Estimated by a model fitted to DFT

PuBr3-type DyCl3(021) on an orthorhombic LaYO3(110) substrate was studied in surrogate r²SCAN+rVV10, where its separation work equals 0.79 J/m2.